These calculated values have been blurred a little, so none is exact

| Compound | Symmetry | Case | Theory | Remark | E_bind (Al_Zr^+ + Sc_Hf^+ → (Al_Zr–Sc_Hf)^2+, positive means attraction) [eV] |
|---|---|---|---|---|---|
| ordered Hf0.5Zr0.5O2 | Pc, no. 7 | Sc-Al pair (ScHf–AlZr), modeled as an ordered alloy | approximate HSE06 hybrid DFT | Al_Zr–Sc_Hf(+2) can rearrange into a lower defect; the host may rearrange around Al_Zr–Sc_Hf(+2); Al_Zr–Sc_Hf can rearrange into a lower defect; the host may rearrange around Al_Zr(+1); the host may rearrange around Sc_Hf(+1) | 0.83 |